# Predictions of a model fitted to DFT for real and hypothetical materials (not first-principles results)

We ran ML-r2SCAN+U on Co3HO3F2 in P2_1, monoclinic and found that its mean electron effective mass is 8.9 electron masses.